Machine-learning estimates, not calculations

According to ML-estimated r2SCAN+rVV10, Pm$\bar{3}$m SrMg (110) on P6$_{3}$/mmc Tc (0001) has a work of separation of 2.4 J m⁻². At the ML-estimated r2SCAN+rVV10 level, Fm$\bar{3}$m TiN (100) on P2/c ZnWO$_{4}$ (010) (remark: this method failed a lab check: work of separation) shows a work of separation of 1 J m⁻². At the ML-estimated r2SCAN+rVV10 level, P6$_{3}$/mmc Ho (0001) on Fm$\bar{3}$m NdTe (100) shows a work of separation of 1.7 J m⁻². At the ML-estimated r2SCAN+rVV10 level, Fm$\bar{3}$m Fe$_{3}$Si (110) on Pm$\bar{3}$m KMgF$_{3}$ (110) (remark: this method failed a lab check: work of separation) shows a work of separation of 0.8 J m⁻². At the ML-estimated r2SCAN+rVV10 level, P4/mbm Hf$_{3}$Si$_{2}$ (100) on I$\bar{4}$2d SiO$_{2}$ (100) (remark: this method failed a lab check: work of separation) shows a work of separation of 3 J m⁻². At the ML-estimated r2SCAN+rVV10 level, Cmcm Pd$_{3}$Te$_{2}$ (010) on Fd$\bar{3}$m C (100) (remark: this method failed a lab check: work of separation) shows a work of separation of 3 J m⁻². At the ML-estimated r2SCAN+rVV10 level, P63/mmc Ti(0001) on F-43m GaN(110) (remark: this method failed a lab check: work of separation) shows a work of separation of 4 J m⁻². At the ML-estimated r2SCAN+rVV10 level, I4/mmm MoSi2(001) on P-3m1 MgO2H2(0001) (remark: this method failed a lab check: work of separation) shows a work of separation of 0.4 J m⁻². According to ML-estimated r2SCAN+rVV10, Fm-3m Au(100) on Fm-3m SrCl2(110) (remark: this method failed a lab check: work of separation) has a work of separation of 0.5 J m⁻². At the ML-estimated r2SCAN+rVV10 level, P2/c ScNbO$_{4}$ (010) on Pmc2$_{1}$ AlGaN$_{2}$ (010) [wurtzite (10-10)] shows a work of separation of 1.9 J m⁻². At the ML-estimated r2SCAN+rVV10 level, Pnma HfSi (001) on Pnma Ni$_{2}$Ge (100) shows a work of separation of 3.6 J m⁻². At the ML-estimated r2SCAN+rVV10 level, P63/mmc V2AlC(10-10) on F-43m AgI(110) (remark: this method failed a lab check: work of separation) shows a work of separation of 0.7 J m⁻².